Machine-learning estimates, not calculations

Q: What does estimated HSE06 hybrid DFT give for a defect pair of a N atom occupying an As lattice site and a Be atom occupying an In lattice site (NAs–BeIn) in CuAu-I ordered InGaAs2 (space group P-4m2, no. 115) (an ordered alloy)?
A: The binding energy (positive if they attract) (Be_In(-1) + N_As(0) → Be_In–N_As(-1)) is -0.29 eV.

Task: estimate the estimated HSE06 hybrid DFT result for P on O's site next to Zr on Hf's site in monoclinic HfO2 (space group P21/c).
Answer: binding energy (positive if they attract) (P_O(-1) + Zr_Hf(0) → P_O–Zr_Hf(-1)) 0.07 eV